Learned estimates of DFT results for materials that may not exist (not simulated directly):

With ML-DFT-r2SCAN, we obtain for Al6Ge in C222 a single-crystal elastic constant C13 of 62 GPa.
Calculations on MoIrRh in Amm2 with ML-DFT-r2SCAN yield a single-crystal elastic constant C13 of 190 GPa.
With ML-DFT-r2SCAN, we obtain for orthorhombic La7VO7Se5 in Cmcm, orthorhombic a single-crystal elastic constant C13 of 56 GPa.
Calculations on rhombohedral NaLiYb2O4 in R-3, rhombohedral with ML-r²SCAN+rVV10 yield a single-crystal elastic constant C13 of 57 GPa.
With ML-DFT-r2SCAN, we obtain for Ta3Zn2Cu12Sn2Pt2 in P-6m2 a single-crystal elastic constant C13 of 110 GPa.
With ML-r²SCAN+rVV10 and r²SCAN, we obtain for orthorhombic YAgSe2 in Pmn21, orthorhombic a single-crystal elastic constant C13 of 47 GPa.
Calculations on orthorhombic Mg12Cu2Ni5Rh5 in Cmmm, orthorhombic with ML-DFT-r2SCAN yield a single-crystal elastic constant C13 of 76 GPa.
Calculations on monoclinic Na(Se2)4 in P2/m, monoclinic with ML-r²SCAN+rVV10 yield a single-crystal elastic constant C13 of 13 GPa.